Estimated by a model fitted to DFT

Task: estimate the ML-HSE06 result for the N interstitial in charge state -1 in SiC (3C).
Answer: migration energy 2.44 eV

Task: estimate the ML-HSE06 result for the Hf monovacancy paired with a single Y atom replacing Hf at nearest-neighbour distance in monoclinic HfO2 (space group P21/c) (remark: shallow levels aren't counted).
Answer: transition level above valence band (-1/-3) 2.16 eV

Q: What does ML-estimated HSE06 give for Hf occupying one Al site paired with the Cr_i defect at nearest-neighbour distance in α-Al2O3 (space group R-3c) (remark: shallow levels aren't counted)?
A: The transition level above valence band (+2/+1) is 4.27 eV.

Q: What does surrogate HSE06 give for B on Zr's site next to C on O's site in monoclinic ZrO2?
A: The complex binding energy, B_Zr(-1) + C_O(-2) → B_Zr–C_O(-3) is 0.53 eV.

Task: estimate the surrogate HSE06 result for the nearest-neighbour pair of substitutional Zn on the Ga site and Cd substituting for Ga in wurtzite GaN (space group P63mc).
Answer: binding energy (positive if they attract) (Cd_Ga(-1) + Zn_Ga(-1) → Cd_Ga–Zn_Ga(-2)) -0.49 eV